Neural-network predictions for possibly hypothetical materials (not simulated directly)

With ML-r2SCAN+rVV10, we obtain for C4H12GeN [P4/nmm] an electron density of states mass of 2.03 m_e.
With ML-r²SCAN, we obtain for Mg2CeTiN4 [P2/m] an electron density of states mass of 2.51 m_e.
With ML-r²SCAN, we obtain for Lu2Bi2Ti3O12 [I4/mmm] an electron density of states mass of 1.17 m_e.
Calculations on Cs2GeV4S9 [C2] with ML-r2SCAN+rVV10 yield an electron density of states mass of 5.2 m_e.